ML estimates for possibly hypothetical materials

a-Si0.83Te0.17O1.02N0.65 was studied in ML-r2SCAN+rVV10 (remark: a learned potential made the glass), where its formation energy per atom equals -1.91 eV per atom.
a-Hf0.74Ta0.19Bi0.07O1.55N0.34 was studied in ML-r2SCAN+rVV10 (remark: a learned potential made the glass), where its formation energy per atom equals -3.11 eV per atom.
Within ML-r2SCAN+rVV10, a-Hf0.76Y0.18La0.06O1.34N0.36 (remark: a learned potential made the glass) is found to have a formation energy per atom of -3.32 eV per atom.
Within ML-r2SCAN+rVV10, amorphous Si66N34 at 2.207 g/cm³ (remark: a learned potential made the glass) is found to have a formation energy per atom of -0.40 eV per atom.